According to ML-r²SCAN, the (201) surface of Ca2TiO4 (Pnma) has an E<sub>surf</sub> of 1.10 J m⁻². At the ML-r²SCAN level, the (102) surface of Ba2B6MoO9 (P21/m) shows an E<sub>surf</sub> of 0.72 J m⁻².